Calculated results with some random noise added

α-quartz SiO2 [P3221], Hf on Si's site next to Zr on Si's site / approximate HSE / transition level ε(0/+) measured down from the CBM 7.06 eV